Estimated by a model fitted to DFT

| Compound | Functional | Remark | Work of separation [J/m²] |
|---|---|---|---|
| hexagonal TaB₂(101̄1)/NaTl-type LiGa(111) junction | ML-r2SCAN+rVV10 | - | 1.6 |
| hexagonal Ta₄AlC₃(0001)/orthorhombic Ir₂Si(100) junction | ML-r2SCAN+rVV10 | - | 5.6 |
| rock-salt TbTe(100)/orthorhombic Cs₂P₃(111) junction | ML-r2SCAN+rVV10 | this method failed a lab check: work of separation | 0.4 |
| P4/mmm TaRu(110) on Fm-3m ThP(100) | ML-r2SCAN+rVV10 | - | 2.9 |